Calculated results with some random noise added

1. ZnO [P63mc], migration of interstitial Na, wurtzite, charge +1: approximate r2SCAN long-range migration barrier (within the (0 0 1) plane) 0.43 eV
2. cubic InP [F-43m], Zn occupying one In site directly beside a vacancy left by a missing P atom: approximate HSE06 binding energy of the neutral pair 1.76 eV
3. 4H-SiC [P63mc], fluorine atom at an interstitial site beside a Cl_C substitution: approximate HSE06 binding energy for all-neutral constituents 4.63 eV
4. wurtzite GaN [P63mc], one F atom in place of a host N atom with substitutional C on the Ga site as its nearest neighbour: approximate HSE06 binding energy when E_F lies at the valence band's top 0.88 eV
5. alpha-Al2O3 [R-3c], nearest-neighbor pair of Zr in place of one Al atom and La in place of one Al atom: approximate HSE06 association energy for La_Al(+1) + Zr_Al(+1) → La_Al–Zr_Al(+2) 0.35 eV
6. polar orthorhombic HfO2, first-neighbour pair formed by one Y atom in place of a host Hf atom and Mg occupying one Hf site: approximate HSE06 thermodynamic 0/-1 level above the valence band 0.79 eV
7. wurtzite BeO [P63mc], complex of Li at a Be site and a V_O vacancy: approximate HSE06 binding energy for Li_Be(-1) + v_O(+1) → Li_Be–v_O(0) 0.98 eV
8. Si3N4 [P63/m], H migration by the interstitial mechanism, β-phase, charge -1: approximate r2SCAN activation energy for migration (along [0 0 1]) 0.59 eV
9. monoclinic ZrO2, vacant O site directly beside substitutional Hf on the Zr site: approximate HSE06 (remark: at or just beyond a band edge in HSE06) depth of the -1/-2 level below the CBM -0.48 eV
10. silicon, sodium atom at an interstitial site beside a platinum atom occupying a silicon site: approximate HSE06 transition level above valence band (+1/0) 0.38 eV
11. β-Ga2O3, complex of a zirconium atom occupying a gallium site and a hydrogen interstitial: approximate HSE06 binding energy for Zr_Ga(+1) + H_i(+1) → Zr_Ga–H_i(+2) -0.3 eV
12. Hf0.5Zr0.5O2 in hafnia's polar orthorhombic form, with Hf and Zr in alternate (001) planes, N_O-Y_Hf pair: approximate HSE06 (remark: the host may rearrange around N_O–Y_Hf(+4); N_O–Y_Hf(+4) may not be converged; the host may rearrange around N_O(+5); N_O(+5) may not be converged) binding energy (positive if they attract) (N_O(+5) + Y_Hf(-1) → N_O–Y_Hf(+4)) 1.2 eV
13. AlN [P63mc], O_N–V_N pair, q = +2, wurtzite: approximate r2SCAN (remark: The guest and the vacancy have formal charges of one sign, so they may repel, and be kept together only by the definition) rate-limiting migration barrier (within the (0 0 1) plane) 4.41 eV
14. C [Fd-3m], first-neighbour pair formed by one Al atom in place of a host C atom and a single N atom replacing C: approximate HSE06 transition level for 0/-1 relative to the VBM 4.72 eV
15. CaF2 [Fm-3m], Hf atom at an interstitial site with charge +2, fluorite-type, unpaired electrons: 2: approximate r2SCAN migration energy (in all three dimensions) 2.6 eV
16. Y2O3 [Ia-3], Sc migration by the vacancy mechanism, bixbyite, on Y's site, paired with a vacancy of Y, charge -3: approximate HSE06 rate-limiting migration barrier (in all three dimensions) 2.85 eV
17. α-quartz SiO2, S at an O site next to a vacant Si site: approximate HSE06 binding energy (positive if they attract) (S_O(0) + v_Si(0) → S_O–v_Si(0)) 6.7 eV
18. rutile GeO2 [P42/mnm], interstitial hydrogen beside a Si_Ge substitution: approximate HSE06 energy gain upon Si_Ge(0) + H_i(+1) → Si_Ge–H_i(+1) 0.15 eV
19. tetragonal SrTiO3 [I4/mcm], complex of a vacancy on the oxygen site and a vacancy on the strontium site: approximate HSE06 (remark: sensitive to the host's soft mode; the perfect host can distort, which the reference lacks) defect-pair binding energy for v_O(+2) + v_Sr(-2) → v_O–v_Sr(0) -0.05 eV
20. zinc-blende GaAs, C_As-In_Ga complex: approximate HSE06 binding energy (Fermi level at the valence band's top) 0.73 eV
21. anatase TiO2 [I41/amd], nearest-neighbor pair of a magnesium atom occupying a titanium site and a Mg_Ti substitution: approximate HSE06 (remark: the host may rearrange around Mg_Ti–Mg_Ti(-1)) transition level above valence band (-1/-4) 1.87 eV
22. CdTe [F-43m], interstitially diffusing Ar carrying total charge 0, zinc-blende: approximate r2SCAN migration barrier (in all three dimensions) 0.74 eV
23. hafnon (HfSiO4), Si_Hf-V_O pair: approximate HSE06 fixed-charge binding energy for Si_Hf(-1) + v_O(0) → Si_Hf–v_O(-1) 0.39 eV
24. diamond-cubic Ge, C replacing a Ge atom next to a vacant Ge site: approximate HSE06 energy gain upon C_Ge(0) + v_Ge(-2) → C_Ge–v_Ge(-2) -0.19 eV